In place of calculations or measurements, all entries below give a machine-learned model's estimate of what the named method would yield. Some random noise has been added.

The pairwise binding energy for substitutional N on the Si site and interstitial Ag side by side in silicon (remark: all defects neutral), according to ML-predicted HSE06, is about 1.7 eV.
We report the ML-predicted HSE06 interstitial-to-cluster binding energy for one Li atom in an interstitial position added to a monovacancy with three Al substituted in its first shell in germanium (remark: all defects neutral) as 1.25 eV.
We report the ML-predicted r2SCAN interfacial dopant segregation energy for an interstitial Li atom at the junction of WNi4 and Si(111) (remark: an idealized interface) as about -0.98 eV.
With ML-predicted r2SCAN+rVV10, the work of separation (relaxed separated slabs minus the joined interface, per unit area, with the impurity on its preferred side) for the Bi(0001)/V-ended 211 MAX-type V2AlC(0001) interface with S at a dose of 3.5e14 cm^-2 (remark: this method has passed no lab check, and failed one on pairs that react) is 1.03 J/m2.
In ML-predicted HSE06, the association energy (energy released on pairing, with all species neutral) associated with the nearest-neighbour configuration of an extra vanadium atom between lattice sites and the Si monovacancy in SiGe is 2.8 eV.
Checked the ML-predicted HSE06 neutral-interstitial binding energy for the Cl_i defect attached to a single Bi3V defect in Ge and got 2.2 eV.
In this work, the binding energy (cost of moving the two defects far apart, all species neutral) for a complex of Te substituting for S and Mg on the Mo sublattice at nearest-neighbour separation in bulk 2H-MoS2 at the ML-predicted HSE06 level is 0.71 eV.
As for a complex of one vacancy and two Be and two Mg on adjoining lattice sites in germanium, the cluster binding energy (isolated neutral vacancy and dopants minus the neutral cluster) with ML-predicted HSE06 comes out at 3.2 eV.
[ML-predicted r2SCAN] The work of adhesion (energy per area to part the interface into relaxed surfaces, leaving the impurity where the energy is lower) for a layer of Cu(111) on a substrate of MoO2(010) (tugarinovite structure) with 3.7e14 F atoms per square centimetre sandwiched between them (remark: not checked against measurements) is 1.0 J/m2.
Within ML-predicted HSE06, the cluster binding energy (isolated neutral vacancy and dopants minus the neutral cluster) for a cluster of one Al and three Sn substituted next to a vacancy in Ge (Fd-3m) comes to about 2.12 eV.
System: the YSn3/SiGe(001) heterointerface hosting one Ta atom in an interstitial position (remark: an idealized interface); functional: ML-predicted r2SCAN; energy of segregation (dopant at the optimal interface site minus dopant in the semiconductor): -2.1 eV.
Property: pair binding energy; system: C at a site normally held by O in the first coordination shell of interstitial Zn in CeO2 (Fm-3m) (remark: all defects neutral); ML-predicted HSE06 value: about 2.7 eV.
The ML-predicted HSE06 result for the neutral-pair binding energy (positive when the pair is more stable than its separate neutral parts) of the Zn interstitial next to the Zn vacancy in ZnTe (F-43m) is 3.9 eV.
This section concerns one Na atom in place of a host Hf atom and Si at a site normally held by O on neighbouring sites in monoclinic HfO2, whose pair binding strength (energy by which the neutral pair lies below its separate neutral constituents) in ML-predicted HSE06 is 5.5 eV.
The ML-predicted HSE06 number for the binding energy (separated minus paired, all defects neutral) of Mo at an interstitial site in the first coordination shell of an extra W atom between lattice sites in orthorhombic Si2N2O is 2.80 eV.
Using ML-predicted r2SCAN, we find that the film-substrate work of separation (including relaxation, with the impurity remaining on the surface where it is more stable) for Ru(0001) bonded to B-type pentoxide-type Ta2O5(100) with 8.7 atoms of F per square nanometre in between (remark: not checked against measurements) is about 0.30 J/m2.
Within the ML-predicted HSE06 approximation, the binding energy (separated minus paired, all defects neutral) for the Br_O substitutional defect directly beside one Pt atom in an interstitial position in hexagonal La2O3 takes the value 0.5 eV.
For silicon containing the Co_i defect and the Au-on-Si substitution as nearest neighbours, the neutral-pair binding energy expected from ML-predicted HSE06 is 1.48 eV.
